# Learned estimates of DFT results for known or invented materials (not first-principles results)

Within ML-r2SCAN with HSE06 band edges, a strontium-for-cesium substitution (SrCs) in CsOH [No. 62] (growth conditions most conducive to defect formation) (remark: further charges may be stable) is found to have a ΔH_f (E_F = E_VBM + E_g/2) of 0.23 eV.
GaS monolayer contacted by VN (100) was studied in ML-r2SCAN+rVV10 with HSE06 band edges (remark: this method failed a lab check), where its n-type Schottky barrier equals 0.40 eV.
Within ML-r2SCAN and HSE06, GdY3S6 [No. 5] is found to have a static ε_r of 13.3.
glassy Sc-Ge-O (cation ratio Sc:Ge = 69:31) was studied in an ML model of a learned potential, where its mass density ρ_m equals 3.88 g/cm3.
Within ML-HSE, Mg5ZnTe3Se3(100) [No. 122] (from the bulk band edges) is found to have an IP of 6.35 eV.
Within ML-r²SCAN, Ac6ScRu2O12(100) [No. 12] is found to have a surface energy of 1.04 J/m^2.
Within ML-r2SCAN+rVV10, glassy Al25.2In21.4O20.3N33.1 (remark: a learned potential made the glass) is found to have a Young's modulus of 138 GPa.
amorphous Co46Ti34Ba20 oxynitride with 24% N was studied in ML-r2SCAN+rVV10 (remark: a learned potential made the glass), where its Young's modulus equals 83 GPa.
the interface of GaSb with Ga0.75In0.25Sb on InSb(001) was studied in ML-HSE06 with spin–orbit coupling (remark: this method failed a lab check), where its conduction band step from GaSb to In0.25Ga0.75Sb equals -0.01 eV.
Within ML-r²SCAN, the (11-20) surface of CsMn2HfS6 [P63/mcm] is found to have a vacuum work function of 5.06 eV.
the Nb3Ge–In2AsP (110) interface was studied in ML-r²SCAN, where its interface energy equals 0.34 J/m^2.
Within ML-r2SCAN+rVV10, monolayer PtS2 on Zn(10-10) is found to have an unrelaxed work of separation W_sep of 0.51 J/m^2.
Within ML-HSE06, on the structure from r2SCAN, PrSmGd2Po3O3 [No. 62] is found to have a high-frequency dielectric constant ε_∞ of 7.64.
Within ML-r²SCAN, CaAg2ZrS4 [No. 121] is found to have a shear modulus of 7.0 GPa.
Within ML-r²SCAN, YPb2 on In2AsP(110) is found to have an interface energy of -0.26 J/m^2.
amorphous Al41La33Ge26 oxide was studied in an ML model of a learned potential, where its mass density ρ_m equals 4.41 g/cm3.